Properties predicted by machine learning for real and hypothetical materials (not calculations).

Calculations on La3Sb5O12 [No. 217] with ML-DFT-r2SCAN (remark: without LO-TO splitting) yield a highest Γ-point phonon frequency of 682 cm⁻¹. Calculations on Bi4Pd4Hf3 [No. 121] with ML-DFT-r2SCAN (remark: without LO-TO splitting) yield a highest Γ-point phonon frequency of 181 cm⁻¹. Calculations on BiLi6CsO6 [No. 166] with ML-DFT-r2SCAN (remark: without LO-TO splitting) yield a highest Γ-point phonon frequency of 627 cm⁻¹. Calculations on ErRbSiS4 [No. 19] with ML-r²SCAN+rVV10 (remark: without LO-TO splitting) yield a highest Γ-point phonon frequency of 575 cm⁻¹.